Estimates from a network trained on simulations (not first-principles results)

crystal	symmetry	theory	result
Y-Pd-In compound YPd2In4	P4/mmm	ML-r2SCAN	plasma frequency 5.07 eV
AlV3BP8Ru3	P63mc	ML-r2SCAN	plasma frequency 1.76 eV
PdCd2Ga	F-43m	ML-r2SCAN	plasma frequency 7.21 eV
Zn-Ta-Au compound ZnTa3Au4	I4/mmm	ML-r2SCAN	plasma frequency 5.29 eV
Pr-Co-Al compound Pr2Co2Al	C2/c	ML-r2SCAN	plasma frequency 1.82 eV
Y-Rh-Co compound Y3RhCo8	R3m	ML-r2SCAN	plasma frequency 2.69 eV
TiNbMnFe	F-43m	ML-r2SCAN	plasma frequency 3.75 eV
Ba-Mg-Ni-Cu compound Ba3Mg2Ni2Cu4	P-3m1	ML-r2SCAN	plasma frequency 3.39 eV
Cr-Fe-Ir compound Cr3FeIr4	I4/mmm	ML-r2SCAN	plasma frequency 4.26 eV
Ni2GaSi	P-6m2	ML-r2SCAN	plasma frequency 6.79 eV
Sn2AgAc5Sr4S6	P6/mmm	ML-r2SCAN+rVV10	plasma frequency 1.56 eV
MgInGa2	Pmmn	ML-r2SCAN	plasma frequency 8.38 eV
Hg-Zn-Al compound HgZn2Al3	P-3m1	ML-r2SCAN	plasma frequency 9.03 eV
In6Sb3As2P	C2/m	ML-r2SCAN+rVV10	plasma frequency 2.40 eV
Nd-Au-Al compound Nd2Au3Al6	Cmcm	ML-r2SCAN	plasma frequency 3.30 eV
Y-Ag-Ga compound YAg6Ga2	P63/mcm	ML-r2SCAN	plasma frequency 5.08 eV
Tb-Al compound Tb3Al	C2/c	ML-r2SCAN	plasma frequency 2.20 eV
Ta2MnSi2 (tantalum manganese silicide)	C2/m	ML-r2SCAN	plasma frequency 1.91 eV
Sc-Zr-Al compound Sc9ZrAl2	P4/mmm	ML-r2SCAN	plasma frequency 1.95 eV
Y6ZnSe5 (yttrium zinc selenide)	C2/m	ML-r2SCAN+rVV10	plasma frequency 3.37 eV
Ta-Pt-Zn compound TaPt5Zn	P4/mmm	ML-r2SCAN, from the Fermi surface	mean plasma frequency 4.05 eV
Bi2Ga2AlSc9P	P-62m	ML-r2SCAN	plasma frequency 1.62 eV
Hf-Nb-Hg compound Hf4NbHg3	Cmc21	ML-r2SCAN	plasma frequency 2.93 eV
BaFeNi10BPd8	P312	ML-r2SCAN+rVV10	plasma frequency 3.23 eV
Zr3NbRu4B8 (zirconium niobium ruthenium boride)	Pm	ML-r2SCAN	plasma frequency 2.74 eV
Hf-Al-Pd-Rh compound Hf2Al10PdRh	Amm2	ML-r2SCAN	plasma frequency 3.58 eV
La3YSb4 (lanthanum yttrium antimonide)	Cmmm	ML-r2SCAN+rVV10	plasma frequency 1.16 eV
Gd-Ir-Os-Au compound Gd2Ir3Os2Au	Fmm2	ML-r2SCAN	plasma frequency 3.33 eV
Fe-Ir-Pd compound Fe3IrPd2	P4/mmm	ML-r2SCAN	plasma frequency 4.77 eV
Ni-Be-Bi compound Ni7Be4Bi	P4/nmm	ML-r2SCAN	plasma frequency 3.90 eV
Sr2NiSn3	Fmmm	ML-r2SCAN	plasma frequency 2.86 eV
Ac-Mg-Ni compound AcMg3Ni	P21/m	ML-r2SCAN	plasma frequency 3.29 eV